Estimates, from a fitted model

# ML-estimated bandgap [electron-volts]; ML-estimated thermal conductivity [W/(m K)]; ML-estimated modulus of rigidity [GPa]
In0.96Ga0.04As is 0.44, 12.1, 28.9
GeSe0.3S0.7 is 1.45, 1.44, 21.9
Hf0.5Ta0.65N0.35O1.5 is 1.24, 9.0, 119
Ba2Bi2S3O2 is 1.75, 0.95, 23.3
SnS1.59Te0.41 (space group P-3m1) is 1.43, 2.62, 19.1
manganese zinc tungsten nitride Mn2Zn5WN8 is 1.83, 7.5, 64
ReLi2Cu2Se4 is 1.43, 2.38, 15.3
Pr2O2(PN2) is 3.30, 3.27, 57
cesium rubidium tin iodide Cs0.93Rb0.07SnI3 is 1.31, 0.362, 7.4
KBr0.63I0.37 is 6.29, 2.05, 7.0
lithium copper magnesium oxide LiCu0.92Mg0.08O (space group I4/mmm) is 2.74, 2.97, 33.4
neodymium niobium tantalum oxide NdNb0.7Ta0.3O4 is 4.44, 2.21, 64
cesium sodium oxide CsNaO is 2.85, 1.18, 12.3
gold vanadium oxide AuVO3 is 1.85, 2.31, 19.0
LiAlZnSbP is 1.28, 3.48, 33.6
Au2Cs2SiSe6 is 1.83, 0.500, 8.0
Rb0.95K0.05Cu2H2Ge3N3O (space group P21/c) is 2.34, 2.46, 24.8
thulium tantalum oxide Tm5Ta2O12 is 4.42, 1.58, 86
Cs2CoCl4I2 (space group I4/mmm) is 2.02, 0.53, 6.2
barium manganese iridium oxide Ba2MnIrO6 is 0.42, 1.96, 49.3
yttrium aluminum nitride Y0.4Al0.6N is 4.01, 5.8, 85
Ca2.2Co0.8TeO6 is 3.07, 2.67, 66
Na2Si2Se5 is 2.93, 1.10, 9.3
zinc magnesium fluoride Zn0.05Mg0.95F2 is 11.66, 13.7, 54
potassium aluminum selenide KAlSe2 is 3.54, 1.59, 10.4
Cs3N0.3P0.7W3O13 is 3.29, 1.10, 25.1
iron iridium oxide Fe6IrO12 is 1.34, 8.0, 74
potassium lithium aluminum fluoride K3Li3Al2F12 is 10.78, 2.00, 24.9
europium strontium hydride Eu0.95Sr0.05H2 is 1.83, 3.18, 26.3
ZnGeTe0.99W0.01O6 is 3.88, 6.1, 66
neodymium cobalt oxide Nd3CoO6 is 2.25, 2.30, 58
potassium gallium selenide K2Ga2Se5 is 2.16, 1.06, 11.1